At the ML-DFT-r2SCAN level, ScHfAg [C2/m] shows a ΔEf of -0.08 eV/atom.

At the ML-r2SCAN with HSE06 band edges level, As on P's site in GaP [F-43m] (in the growth that favours it most) (remark: further charges may be stable) shows a defect formation energy with EF halfway between the VBM and CBM of 0.07 eV.

According to ML-r2SCAN+rVV10, a-Al-Si-O-N (cation ratio Al:Si = 82:18, N/(N+O) = 0.15) (remark: a learned potential made the glass) has an energy of formation ΔEf of -2.85 eV/atom.

According to ML-DFT-r2SCAN, Ga and As on each other's sites in FeGaAs [Fddd] (charge: 0) has a formation energy of a pair of neighbouring anti-site defects of 0.64 eV.